a-Ga$_{0.34}$In$_{0.27}$Ta$_{0.22}$Zn$_{0.17}$O$_{1.635}$ / ML-DFT (r2SCAN) (remark: a learned potential made the glass) / static dielectric constant 15.0
a-Ge₁₈.₃Si₁₅O₆₆.₇ / ML-DFT (r2SCAN) (remark: a learned potential made the glass) / static dielectric constant 4.68
a-Hf₁₉.₈Al₁₀.₅Sc₅.₈O₆₄ / ML-DFT (r2SCAN) (remark: a learned potential made the glass) / static dielectric constant 16.5
a-Al–Hf–Si–O–N (31.5 at.% Al, 8.8 at.% Hf, 1.7 at.% Si, 37.7 at.% O and 20.3 at.% N) / ML-DFT (r2SCAN) (remark: a learned potential made the glass) / static dielectric constant 11.9
a-GaGeN (atomic ratio Ga:Ge:N = 17:70:13, density 2.745 g/cm³) / ML-DFT (r2SCAN) (remark: a learned potential made the glass) / static dielectric constant 22.2
a-Si–Al–Ca–O–N (24.2 at.% Si, 8.6 at.% Al, 6.3 at.% Ca, 47.5 at.% O and 13.4 at.% N) / ML-DFT (r2SCAN) (remark: a learned potential made the glass) / static dielectric constant 7.33
amorphous Hf69B23Al8 oxide / ML-DFT (r2SCAN) (remark: a learned potential made the glass) / static dielectric constant 14.8
amorphous Si61N28B11 at 2.502 g/cm³ / ML-DFT (r2SCAN) (remark: a learned potential made the glass) / static dielectric constant 14.8
amorphous Si67Al22C6Li5 oxide / ML-DFT (r2SCAN) (remark: a learned potential made the glass) / static dielectric constant 4.52
a-Ti₃₀.₈Ga₃O₆₆.₂ / ML-DFT (r2SCAN) (remark: a learned potential made the glass) / static dielectric constant 29.6
a-Zn₁₄.₄Si₁₀Sn₉.₃W₃.₃O₆₃ / ML-DFT (r2SCAN) (remark: a learned potential made the glass) / static dielectric constant 10.6
a-YPSe (atomic ratio Y:P:Se = 22:11:67) / ML-DFT (r2SCAN) (remark: a learned potential made the glass) / static dielectric constant 15.2
amorphous La56Zr32Ta12 oxide / ML-DFT (r2SCAN) (remark: a learned potential made the glass) / static dielectric constant 24.5
amorphous Zn73Bi18Si9 oxide / ML-DFT (r2SCAN) (remark: a learned potential made the glass) / static dielectric constant 14.8
amorphous Si82Y18 oxynitride with 25% N / ML-DFT (r2SCAN) (remark: a learned potential made the glass) / static dielectric constant 7.43
a-Hf–Mg–Al–Zr–O–N (15.1 at.% Hf, 9.8 at.% Mg, 8.1 at.% Al, 7.7 at.% Zr, 42.7 at.% O and 16.6 at.% N) / ML-DFT (r2SCAN) (remark: a learned potential made the glass) / static dielectric constant 18.3
amorphous S48Zn24In19Ga9 oxide / ML-DFT (r2SCAN) (remark: a learned potential made the glass) / static dielectric constant 8.2
amorphous Ta55Bi30Ti11La4 oxide / ML-DFT (r2SCAN) (remark: a learned potential made the glass) / static dielectric constant 23.8
a-GeSiAsSe (atomic ratio Ge:Si:As:Se = 5:16:25:54) / ML-DFT (r2SCAN) (remark: a learned potential made the glass) / static dielectric constant 8.3
amorphous Ge46Si42Te12 / ML-DFT (r2SCAN) (remark: a learned potential made the glass) / static dielectric constant 18.8
amorphous Zn51Ga33In16 oxide / ML-DFT (r2SCAN) (remark: a learned potential made the glass) / static dielectric constant 12.9
a-Te₃₀.₅Bi₃.₄O₆₆.₁ / ML-DFT (r2SCAN) (remark: a learned potential made the glass) / static dielectric constant 24.3
amorphous Ge9As15Se62Te14 / ML-DFT (r2SCAN) (remark: a learned potential made the glass) / static dielectric constant 11.9
a-W₁₃.₃Si₈.₉La₄.₁Hf₃.₃O₇₀.₄ / ML-DFT (r2SCAN) (remark: a learned potential made the glass) / static dielectric constant 9.3
a-Ti₂₂.₃Si₁₁O₆₆.₇ / ML-DFT (r2SCAN) (remark: a learned potential made the glass) / static dielectric constant 14.4
a-Si–Ta–O–N (35.6 at.% Si, 4.9 at.% Ta, 11.9 at.% O and 47.6 at.% N) / ML-DFT (r2SCAN) (remark: a learned potential made the glass) / static dielectric constant 9.3
a-Si₂₈.₆Ca₇.₁O₆₄.₃ / ML-DFT (r2SCAN) (remark: a learned potential made the glass) / static dielectric constant 5.58
amorphous Mg33Zn29K22As16 oxide / ML-DFT (r2SCAN) (remark: a learned potential made the glass) / static dielectric constant 9.3
a-Ti₂₅.₁Pb₁₂.₄O₆₂.₅ / ML-DFT (r2SCAN) (remark: a learned potential made the glass) / static dielectric constant 29.3
a-Hf–Zr–Y–O–N (26.3 at.% Hf, 5.9 at.% Zr, 2.4 at.% Y, 60.2 at.% O and 5.2 at.% N) / ML-DFT (r2SCAN) (remark: a learned potential made the glass) / static dielectric constant 21.0
amorphous Si52La29Sr19 oxynitride with 34% N / ML-DFT (r2SCAN) (remark: a learned potential made the glass) / static dielectric constant 14.2
a-Pb₂₇.₇Ga₁₃Te₄O₅₅.₃ / ML-DFT (r2SCAN) (remark: a learned potential made the glass) / static dielectric constant 17.6